# Neural-network predictions for materials that may not exist (not simulated directly)

With ML-r²SCAN+U, we obtain for the point defect Vac_O^{0} in Sr2MnAlO5 (Ima2) (μ_O at the O-rich limit) a formation energy of 3.64 eV.
With ML-r²SCAN+rVV10, we obtain for the point defect Vac_Ge^{0} in Ge2SiS6 (Ccce) (μ_Ge at the Ge-rich limit) a formation energy of 2.49 eV.
Calculations on a neutral Se vacancy in KCeSe4 (P4/nbm) (Se-rich) with ML-r2SCAN meta-GGA yield a formation energy of 0.97 eV.
Calculations on the point defect Vac_N^{0} in LiSr4B3N6 (Im-3m) (μ_N at the N-rich limit) with ML-r2SCAN meta-GGA yield a formation energy of 4.16 eV.
With ML-r2SCAN meta-GGA, we obtain for a neutral Zr vacancy in ZrAl3 (Pm-3m) (Zr-rich) a formation energy of 1.73 eV.
Calculations on the point defect Vac_O^{0} in SrSi2O5 (Pnma) (μ_O at the O-rich limit) with ML-r2SCAN meta-GGA yield a formation energy of 5.56 eV.
With ML-r2SCAN meta-GGA, we obtain for the point defect Va_V^{0} in BaTiV2O8 (P-3m1) (μ_V at the V-rich limit) a formation energy of 12.05 eV.
Calculations on the point defect Vac_Rh^{0} in ordered RhIn0.5Ga0.5 (Pmm2) (μ_Rh at the Rh-rich limit) with ML-r²SCAN+rVV10 yield a formation energy of 0.91 eV.
With ML-r2SCAN meta-GGA, we obtain for the point defect Vac_La^{0} in LaSc3O6 (Pc) (μ_La at the La-rich limit) a formation energy of 12.28 eV.
With ML-r2SCAN meta-GGA, we obtain for the point defect Vac_Se^{0} in Ba2TiSe4 (Fd-3m) (μ_Se at the Se-rich limit) a formation energy of 3.75 eV.
Calculations on the point defect Vac_Th^{0} in Th2Mn3Si (R-3m) (μ_Th at the Th-rich limit) with ML-r2SCAN meta-GGA yield a formation energy of 2.26 eV.
With ML-r2SCAN meta-GGA, we obtain for the point defect Vac_Si^{0} in NaRu6Si4 (P-6m2) (μ_Si at the Si-rich limit) a formation energy of 3.77 eV.
Calculations on the point defect Vac_Mn^{0} in Hf6MnAl2 (P-62m) (μ_Mn at the Mn-rich limit) with ML-r2SCAN meta-GGA yield a formation energy of 1.69 eV.
Calculations on the point defect Vac_Te^{0} in CaZn3Te4 (I-42m) (μ_Te at the Te-rich limit) with ML-r²SCAN+rVV10 yield a formation energy of 3.11 eV.
Calculations on the point defect Vac_Se^{0} in Ra3Bi2Se6 (C2/m) (μ_Se at the Se-rich limit) with ML-r²SCAN+rVV10 yield a formation energy of 2.03 eV.
With ML-r²SCAN+rVV10, we obtain for the point defect Vac_As^{0} in InAsSe (C2/m) (μ_As at the As-rich limit) a formation energy of 1.42 eV.
Calculations on the point defect Vac_In^{0} in indium(I) sulfide (P31m) (μ_In at the In-rich limit) with ML-r²SCAN+rVV10 yield a formation energy of 0.17 eV.
Calculations on a neutral N vacancy in MnFN2 (Cmcm) (N-rich) with ML-r2SCAN meta-GGA yield a formation energy of 0.58 eV.
Calculations on a neutral As vacancy in V5B2As (I4/mcm) (As-rich) with ML-r2SCAN meta-GGA yield a formation energy of 4.48 eV.
With ML-r2SCAN meta-GGA, we obtain for the point defect Vac_O^{0} in Y6In3O (Cmc21) (μ_O at the O-rich limit) a formation energy of 6.25 eV.
Calculations on a neutral V vacancy in TiAlV2Cu2Ir2 (Cmm2) (V-rich) with ML-r2SCAN meta-GGA yield a formation energy of 1.82 eV.
Calculations on the point defect Vac_O^{0} in NaLaPdO3 (P-1) (μ_O at the O-rich limit) with ML-r2SCAN meta-GGA yield a formation energy of 2.86 eV.
Calculations on a neutral O vacancy in Ca5Mg3Si4O16 (P-1) (O-rich) with ML-r2SCAN meta-GGA yield a formation energy of 6.09 eV.
With ML-r2SCAN meta-GGA, we obtain for the point defect Vac_Ge^{0} in Co3Ge2S2 (R-3m) (μ_Ge at the Ge-rich limit) a formation energy of 1.84 eV.